These calculated values have been blurred a little, so none is exact.

When the Si3Ge(112) [diamond structure (110)]/La4O4Se3(110) heterointerface is treated with approximate r2SCAN+rVV10 with HSE06 band edges, the conduction band discontinuity ΔEc (positive if higher in the film) is about 0.12 eV.
For a system consisting of the BaSiO3(001)/ZnTe(110) heterointerface, the approximate r2SCAN+rVV10 with HSE06 band edges conduction band discontinuity ΔEc (positive if higher in the film) is about 1.4 eV.
The approximate r2SCAN+rVV10 with HSE06 band edges number for the conduction band discontinuity ΔEc (positive if higher in the film) of the AgLaOS(001)/InGaSb2(001) [zincblende (100)] heterointerface is 1.1 eV.
For the NaCl(100)/PbSe(100) heterointerface, the conduction band discontinuity ΔEc (positive if higher in the film) expected from approximate r2SCAN+rVV10 with HSE06 band edges is about 2.99 eV.
Method: approximate r2SCAN+rVV10 with HSE06 band edges; property: conduction band discontinuity ΔEc (positive if higher in the film); structure: F-43m AlSb(110) on I-42d CuGaTe2(110); value: 0.51 eV.
In this work, the conduction band discontinuity ΔEc (positive if higher in the film) for C2/m Sc2Si2O7(010) on R3m Sb2TeSe2(0001) at the approximate r2SCAN+rVV10 with HSE06 band edges level is about 3.48 eV.
Approximate r2SCAN+rVV10 with HSE06 band edges predicts the conduction band discontinuity ΔEc (positive if higher in the film) for the SiO2(001) (I-42d)/SrS(100) heterointerface to be about 1.38 eV.
In the approximate r2SCAN+rVV10 with HSE06 band edges description of Ama2 Sr2SnS4(100) on Fm-3m PbSe(110), the conduction band discontinuity ΔEc (positive if higher in the film) is about 1.0 eV.
According to approximate r2SCAN+rVV10 with HSE06 band edges, the conduction band discontinuity ΔEc (positive if higher in the film) for the CaF2(110)/InGaN2(100) [wurtzite (11-20)] heterointerface equals 3.60 eV.
For the hexagonal CdS(11-20)/CuAlS2(110) heterointerface, the conduction band discontinuity ΔEc (positive if higher in the film) at the approximate r2SCAN+rVV10 with HSE06 band edges level of theory is -1.5 eV.
If you need the conduction band discontinuity ΔEc (positive if higher in the film) for the trigonal La2O3(0001)/KLaTe2(10-14) heterointerface, approximate r2SCAN+rVV10 with HSE06 band edges gives 1.51 eV.
For the LaSF(001)/In6S7(101) heterointerface, the approximate r2SCAN+rVV10 with HSE06 band edges conduction band discontinuity ΔEc (positive if higher in the film) is about -0.29 eV.
Going by approximate r2SCAN+rVV10 with HSE06 band edges, the conduction band discontinuity ΔEc (positive if higher in the film) for the AlGaAs2(001) [zincblende (100)]/TiO2(100) (P4_2/mnm) heterointerface should be about 1.3 eV.
Within approximate r2SCAN+rVV10 with HSE06 band edges, the conduction band discontinuity ΔEc (positive if higher in the film) for the SnNb2O6(100)/rhombohedral Ga2O3(01-12) heterointerface comes to -0.13 eV.
At the approximate r2SCAN+rVV10 with HSE06 band edges level, the conduction band discontinuity ΔEc (positive if higher in the film) for the MgAl2O4(111)/SrCO3(001) heterointerface is 1.71 eV.
